Values estimated by a neural network for materials that may not exist (not calculations).

compound  symmetry  theory  interband ε2 (3 eV)
Ti4Pd3Rh  Pmc2_1  ML-r2SCAN meta-GGA  17.4
Ba2AgAu3Ga4  P-4m2  ML-r2SCAN meta-GGA  5.82
Y8ThAl2PdRu6  I-4m2  ML-r2SCAN meta-GGA  14.6
Ag7Pt2  P4_2/mnm  ML-r2SCAN meta-GGA  7.60